ML-r²SCAN+rVV10 predicts that Ca2 Ge1 Te3 (space group P$\bar{3}$m1) (absolute temperature 300 K) has a lattice thermal conductivity of a polycrystal with 100 nm grains of 1.25 W/mK.
ML-r²SCAN+rVV10 gives Rb6MgS4 (space group P63mc) (at 300 K) a lattice thermal conductivity of a polycrystal with 100 nm grains of 0.68 W/mK.
ML-r2SCAN meta-GGA predicts that Ba2MgTi3P6O24 (space group P-1) (at 300 K) has a lattice thermal conductivity of a polycrystal with 100 nm grains of 1.90 W/mK.
ML-r²SCAN+rVV10 predicts that Ge1 Pd1 Se3 (space group C2/m) (absolute temperature 300 K) has a lattice thermal conductivity of a polycrystal with 100 nm grains of 5.2 W/mK.
ML-r2SCAN meta-GGA gives Mg2 O6 Si1 Ti1 (space group C2/c) (absolute temperature 300 K) a lattice thermal conductivity of a polycrystal with 100 nm grains of 5.0 W/mK.
ML-r²SCAN+rVV10 predicts that HgIn4As4Se (space group R3m) (at 300 K) has a lattice thermal conductivity of a polycrystal with 100 nm grains of 2.07 W/mK.
ML-r2SCAN meta-GGA predicts that Na2 O3 Si1 (space group Cmc2$_{1}$) (absolute temperature 300 K) has a lattice thermal conductivity of a polycrystal with 100 nm grains of 4.18 W/mK.
ML-r2SCAN meta-GGA gives Ce1 F1 O1 (space group P4/nmm) (absolute temperature 300 K) a lattice thermal conductivity of a polycrystal with 100 nm grains of 4.7 W/mK.
ML-r2SCAN meta-GGA gives Cl1 Lu1 O1 (space group P4/nmm) (absolute temperature 300 K) a lattice thermal conductivity of a polycrystal with 100 nm grains of 3.64 W/mK.
ML-r²SCAN+rVV10 predicts that Sr2PoTe2S2 (space group P3) (at 300 K) has a lattice thermal conductivity of a polycrystal with 100 nm grains of 1.00 W/mK.
ML-r²SCAN+rVV10 predicts that Be1 Mg2 S3 (space group Cc) (absolute temperature 300 K) has a lattice thermal conductivity of a polycrystal with 100 nm grains of 9.1 W/mK.
ML-r2SCAN meta-GGA predicts that Ca1 Ge2 N4 Sr1 (space group P4mm) (absolute temperature 300 K) has a lattice thermal conductivity of a polycrystal with 100 nm grains of 2.75 W/mK.
ML-r²SCAN+U gives Fe1 O12 P3 Ti1 Zn1 (space group R3c) (absolute temperature 300 K) a lattice thermal conductivity of a polycrystal with 100 nm grains of 1.67 W/mK.
ML-r²SCAN+rVV10 predicts that Cs1 Pa1 Sb2 (space group P$\bar{3}$m1) (absolute temperature 300 K) has a lattice thermal conductivity of a polycrystal with 100 nm grains of 1.84 W/mK.
ML-r²SCAN+U predicts that CdMgNi(PSe4)2 (space group P-1) (at 300 K) has a lattice thermal conductivity of a polycrystal with 100 nm grains of 0.85 W/mK.
ML-r2SCAN meta-GGA predicts that SrHfSnS5 (space group Imma) (at 300 K) has a lattice thermal conductivity of a polycrystal with 100 nm grains of 1.11 W/mK.
ML-r2SCAN meta-GGA gives Se2 Th1 (space group Pnma) (absolute temperature 300 K) a lattice thermal conductivity of a polycrystal with 100 nm grains of 1.34 W/mK.
ML-r²SCAN+U predicts that LiCuO3 (space group C2/c) (at 300 K) has a lattice thermal conductivity of a polycrystal with 100 nm grains of 5.5 W/mK.
ML-r2SCAN meta-GGA predicts that LuAlSn2O6 (space group R-3c) (at 300 K) has a lattice thermal conductivity of a polycrystal with 100 nm grains of 4.13 W/mK.
ML-r²SCAN+U gives Hg2 Mn3 O8 (space group Pmn2$_{1}$) (absolute temperature 300 K) a lattice thermal conductivity of a polycrystal with 100 nm grains of 4.19 W/mK.
ML-r2SCAN meta-GGA gives Al3 As5 In2 (space group C2) (absolute temperature 300 K) a lattice thermal conductivity of a polycrystal with 100 nm grains of 5.7 W/mK.
ML-r2SCAN meta-GGA gives F6 Ra1 Sr2 (space group I4/mmm) (absolute temperature 300 K) a lattice thermal conductivity of a polycrystal with 100 nm grains of 3.11 W/mK.
ML-r2SCAN meta-GGA predicts that F9 N1 S1 Sr1 Zr3 (space group P$\bar{1}$) (absolute temperature 300 K) has a lattice thermal conductivity of a polycrystal with 100 nm grains of 1.37 W/mK.
ML-r2SCAN meta-GGA gives Mn4 N12 P6 Se1 (space group I$\bar{4}$3m) (absolute temperature 300 K) a lattice thermal conductivity of a polycrystal with 100 nm grains of 7.0 W/mK.
ML-r2SCAN meta-GGA predicts that As1 Sb3 Te6 (space group R3m) (absolute temperature 300 K) has a lattice thermal conductivity of a polycrystal with 100 nm grains of 0.93 W/mK.
ML-r2SCAN meta-GGA predicts that Li2 N2 Th1 (space group P2) (absolute temperature 300 K) has a lattice thermal conductivity of a polycrystal with 100 nm grains of 2.95 W/mK.
ML-r²SCAN+rVV10 gives Ga2 P4 Sr3 (space group Pnnm) (absolute temperature 300 K) a lattice thermal conductivity of a polycrystal with 100 nm grains of 2.42 W/mK.
ML-r2SCAN meta-GGA predicts that Cu2 Ga1 Sc1 Se4 (space group I$\bar{4}$) (absolute temperature 300 K) has a lattice thermal conductivity of a polycrystal with 100 nm grains of 1.49 W/mK.
ML-r2SCAN meta-GGA predicts that Al1 Ba4 O8 Ta1 (space group Cmmm) (absolute temperature 300 K) has a lattice thermal conductivity of a polycrystal with 100 nm grains of 3.57 W/mK.
ML-r²SCAN+rVV10 predicts that B1 Co1 O3 (space group C2/m) (absolute temperature 300 K) has a lattice thermal conductivity of a polycrystal with 100 nm grains of 30.7 W/mK.
ML-r2SCAN meta-GGA predicts that Ba2 In1 Lu1 O12 P2 (space group P2$_{1}$/c) (absolute temperature 300 K) has a lattice thermal conductivity of a polycrystal with 100 nm grains of 1.02 W/mK.
ML-r2SCAN meta-GGA predicts that Na1 S2 Sm1 (space group R$\bar{3}$m) (absolute temperature 300 K) has a lattice thermal conductivity of a polycrystal with 100 nm grains of 2.72 W/mK.